Estimates, from a fitted model

# ML-estimated fundamental band gap [eV]; ML-estimated thermal conductivity k [W/(cm K)]; ML-estimated T_m [kelvins]; ML-estimated energy of formation [eV/atom]
CaGdCu₀.₉₅Zn₀.₀₅S₃ (#63) = 2.4, 0.0144, 1551, -1.9
CuCd₅O₆ (#225) = 2.1, 0.0416, 1426, -1.2
Sr0.18Ca0.82PbO3 = 2.3, 0.0178, 1653, -2.0
RbNaZnS₂ = 3.5, 0.0129, 1195, -1.3
Rb₀.₀₅K₀.₉₅TbS₂ = 3.7, 0.0309, 1864, -2.2
Co₃NaZr₂O₆ = 2.3, 0.0358, 1769, -2.3
Cs₉CoC₃N₆ = 2.1, 0.0081, 762, -0.38
BaFe₂BiInS₆ = 0.9, 0.0082, 1336, -0.9